ML estimates for possibly hypothetical materials

[ML-r²SCAN+rVV10] HgScNaCs4Te2S3 in P-1, #2: hole effective mass = 3.0 m0
[ML-r2SCAN meta-GGA] NaNbO3 in Fd-3m: hole effective mass = 2.4 m0
[ML-r2SCAN meta-GGA] Ba3CdTa2O9 (barium cadmium tantalate) in C2, #5: hole effective mass = 1.9 m0
[ML-r²SCAN+rVV10] Tb7PtI12 in R-3: hole effective mass = 2.5 m0
[ML-HSE06 with spin-orbit coupling where it matters, averaged at 300 K, over all directions] W3MoSe6S2 in P3m1: avg. mh* at the HSE06 level = 0.8 m0
[ML-r²SCAN+rVV10] HgH16C10N2O2 in P21/c: hole effective mass = 4 m0
[ML-r²SCAN+U] NiMn3Ti2K3S6O6 in C2/m, #12: hole effective mass = 2.2 m0
[ML-r²SCAN+U] Ni2Lu2O7 in C2/m, #12: hole effective mass = 3 m0
[ML-r2SCAN meta-GGA] CoRuF6 in R-3: hole effective mass = 14 m0
[ML-r2SCAN meta-GGA] NpTlF8 in P4/nmm, #129: hole effective mass = 16 m0
[ML-r²SCAN+rVV10] Ba2N2Se in C2/c, #15: hole effective mass = 2.8 m0
[ML-HSE06 with spin-orbit coupling where it matters, averaged at 300 K, over all directions] BeZn3S4 in I-42m, #121: avg. mh* at the HSE06 level = 0.8 m0
[ML-r²SCAN+rVV10] C7H11N3O4 in P21, #4: hole effective mass = 9 m0
[ML-r²SCAN+rVV10] AsSeS3 in P21/c: hole effective mass = 1.1 m0
[ML-r²SCAN+rVV10] Ba4SiSb4 in P42/nmc, #137: hole effective mass = 0.7 m0
[ML-r²SCAN+rVV10] KNdH8C12O14 in P-1, #2: hole effective mass = 8 m0
[ML-r2SCAN meta-GGA] Si15As11 in P2/m, #10: hole effective mass = 0.7 m0
[ML-r²SCAN+rVV10] Cd2GeTe4 in I-4, #82: hole effective mass = 0.5 m0
[ML-r2SCAN meta-GGA] AgTmS2 in P21/c, #14: hole effective mass = 0.7 m0
[ML-r²SCAN+rVV10] C5H7N3PdMo2 in P-1, #2: hole effective mass = 2.9 m0
[ML-r2SCAN meta-GGA] orthorhombic rubidium molybdate in Pnma, #62: hole effective mass = 10 m0
[ML-r2SCAN meta-GGA] Zn2Sc2O5 in Pnma: hole effective mass = 1.5 m0
[ML-r2SCAN meta-GGA] Li2VO6As in Pna21, #33: hole effective mass = 8 m0
[ML-r²SCAN+U] V3FeSr2O11 in P-1, #2: hole effective mass = 12 m0